We used a machine-learned model to estimate what the named method would give for every value below; these are not calculations or measurements. Some random noise has been added.

For the separation energy per unit area (after relaxation, impurity kept on the side that minimizes the energy) for the Co (0001)/bixbyite-type Y2O3 (110) interface after the addition of magnesium impurities at 1.1e15 cm⁻² (remark: this method failed a lab check: a work of adhesion's change between two substrates), the estimated r2SCAN+rVV10 value is 0.8 J m⁻².
For a Se(O)-Fe(i) pair in monoclinic Ga2O3, the binding energy Eb for neutral pair from neutral constituents (positive if bound) expected from estimated HSE06 is -0.80 eV.
Estimated HSE06 puts the binding energy for neutral pair from neutral constituents (energy released on pairing) for substitutional As on the La site neighboring substitutional Mn on the La site in hexagonal lanthanum sesquioxide at 1.0 eV.
Note that the estimated r²SCAN film-substrate work of separation (including relaxation, with the impurity remaining on the surface where it is more stable) for the Au (111)-on-rock salt-type TiN (001) interface carrying aluminum at an areal density of 6.7 nm^-2 (remark: not checked against measurements) is 1.03 J m⁻².
For the lithium–sulfur complex (LiGe–SGe) in diamond-cubic Ge (No. 227), the binding energy (positive if they attract) (between neutral defects) expected from estimated HSE06 is about 2.9 eV.
